Surrogate-model predictions

At the surrogate HSE06 level, an empty O lattice site in the first coordination shell of substitutional Re on the Zr site in HfZrO4 [Pc] (an ordered alloy) (remark: shallow levels aren't counted) shows a +3/+2 level, VBM-referenced of 3.25 eV.
At the surrogate HSE06 level, Ba at a site normally held by Zr and Al substituting for Zr on neighbouring sites in monoclinic ZrO2 (remark: shallow levels aren't counted) shows a transition level for -1/-3 relative to the VBM of 2.25 eV.
According to estimated HSE06, Si in place of one As atom next to a Mn_i interstitial in zinc-blende GaAs (remark: shallow levels aren't counted) has a position of the 0/-1 level above the VBM of 1.28 eV.
According to ML-predicted HSE06, Cl_N–V_N pair with charge +3 in AlN (wurtzite) has an activation energy for migration of 4.63 eV.
At the ML-HSE06 level, a complex of Al replacing a Si atom and a Fe atom at an interstitial site in α-quartz SiO2 shows a binding energy for E_F pinned at the conduction band's bottom of 0.11 eV.
According to ML-estimated HSE06, Zn in place of one Ge atom next to interstitial Be in α-Ge has a binding energy (positive if they attract) (Fermi level at mid-gap) of 1.58 eV.
At the ML-predicted HSE06 level, a B atom occupying a Mg site paired with Te replacing an O atom in MgO [Fm-3m] (remark: shallow levels aren't counted) shows an energy of the +5/+3 transition above the valence band top of 0.39 eV.
At the estimated HSE06 level, a nearest-neighbor pair of a K_Ga substitution and C substituting for Ga in wurtzite GaN shows a complex binding energy, C_Ga(+1) + K_Ga(0) → C_Ga–K_Ga(+1) of 1.79 eV.
At the ML-predicted r2SCAN level, vacancy-mediated C_P (V_P partner) carrying total charge 0 in zinc-blende GaP shows an energy barrier for diffusion (excluding formation) of 2.75 eV.
According to surrogate HSE06, a complex of substitutional arsenic on the oxygen sublattice and sodium replacing a germanium atom in α-quartz GeO2 [P3121] has a binding energy (positive if they attract) (Fermi level at the conduction band's bottom) of -0.94 eV.
According to ML-predicted HSE06, As on Al's site next to W on Al's site in alpha-Al2O3 [R-3c] has a complex binding energy with E_F at mid-gap of 0.5 eV.
According to estimated HSE06, a complex of Mo on the Hf site and an O interstitial in monoclinic HfO2 has a pair binding energy (Mo_Hf(+2) + O_i(+1) → Mo_Hf–O_i(+3)) of -0.74 eV.
According to ML-estimated r2SCAN, Mn_Ti + V_Ti complex [-3] in anatase TiO2 has a hopping barrier for long-range diffusion of 2.49 eV.
According to ML-HSE06, the Te_N-O_i complex in beta-Si3N4 [P63/m] has a binding energy (positive if they attract) (Te_N(+2) + O_i(0) → Te_N–O_i(+2)) of 1.7 eV.
At the ML-HSE06 level, a nearest-neighbor pair of oxygen in place of one carbon atom and germanium in place of one carbon atom in 4H-SiC shows a binding energy of the pair in charge state +2 of 0.28 eV.
At the ML-predicted HSE06 level, vacancy-mediated rhenium diffusion in BeO [P63mc] (wurtzite, on Be's site, paired with a vacancy of Be, charge -2) shows a rate-limiting migration barrier of 2.73 eV.
According to ML-estimated r2SCAN, Ta_Ti + V_Ti complex in rock-salt TiC has a diffusion barrier of 5.5 eV.
At the ML-HSE06 level, a single Ti atom replacing Zn in the first coordination shell of the C_O substitutional defect in zincite (ZnO) shows a binding energy when E_F lies at the valence band's top of -2.09 eV.
At the ML-HSE06 level, a complex of a P_Si substitution and a Cu atom at an interstitial site in silicon (remark: shallow levels aren't counted) shows a +2/+1 thermodynamic level (from VBM) of 0.53 eV.
At the estimated r2SCAN level, vacancy-mediated Sr_B (V_B partner) in the 0 charge state in BAs (zinc-blende) shows a migration enthalpy of 3.72 eV.
According to surrogate HSE06, a complex of substitutional silicon on the zinc sublattice and silicon substituting for zinc in zinc-blende ZnSe has a binding energy (positive if they attract) (between neutral defects) of 0.48 eV.
At the ML-predicted HSE06 level, an empty Sr lattice site next to C occupying one Sr site in antiferrodistortive SrTiO3 (remark: shallow levels aren't counted) shows a thermodynamic charge transition level (+2/0) from the valence band of 0.58 eV.
According to estimated HSE06, a nearest-neighbor pair of a Te_O substitution and a Mg atom occupying an In site in bixbyite In2O3 has a binding energy for all-neutral constituents of 1.44 eV.
At the estimated HSE06 level, B on Si's site next to a vacancy of Si in zircon, ZrSiO4 shows a binding energy (positive if they attract) (B_Si(-1) + v_Si(0) → B_Si–v_Si(-1)) of 0.36 eV.
According to surrogate r2SCAN, Cl_C with a neighbouring V_C in rock-salt TaC has a migration barrier of 3.46 eV.
At the surrogate HSE06 level, Y on the B site next to a Li_i interstitial in bulk hexagonal BN shows a binding energy (positive if they attract) (between neutral defects) of 2.11 eV.
At the surrogate r2SCAN level, Ge_i(+2) in Sc2O3 [Ia-3] (bixbyite) shows a migration enthalpy of 1.46 eV.
At the ML-estimated HSE06 level, a nearest-neighbor pair of a H_i interstitial and B substituting for W in tungstenite (WS2) [P63/mmc] (remark: shallow levels aren't counted) shows a thermodynamic charge transition level (-1/-2) from the valence band of 0.67 eV.
At the ML-predicted HSE06 level, a complex of Cl on the O sublattice and P occupying one Y site at nearest-neighbour separation in bixbyite Y2O3 shows a binding energy of the neutral pair of 1.71 eV.
According to ML-estimated r2SCAN, the +1 state of Ti_i in cuprite Cu2O has an activation energy for migration of 0.6 eV.
According to ML-HSE06, the N interstitial adjacent to the Zn-on-Si substitution in hafnon, HfSiO4 (remark: shallow levels aren't counted) has a CBM-referenced depth of ε(-3/-4) of 1.57 eV.
At the ML-estimated HSE06 level, mobile interstitial Sb [+5] in rhombohedral LaAlO3 shows a migration barrier of 2.8 eV.